Surrogate-model predictions

* P6/mmm AlB2(0001) on Fd-3m Si(100): estimated r2SCAN+rVV10 (remark: this method failed a lab check: work of separation) work of separation 2.3 J m⁻²
* I41md NbAs(001) on Cmcm YGe3(001): estimated r2SCAN+rVV10 work of separation 3.3 J m⁻²